tetragonal Ir3Pt4YSr2 (space group No. 115) by ML-DFT-r2SCAN → interband ε2 at 1.25 eV 31.0
monoclinic RhCo2Ti5Li2 (space group No. 8) by ML-DFT-r2SCAN → unscreened plasma energy (minimum over polarisation directions) 1.72 eV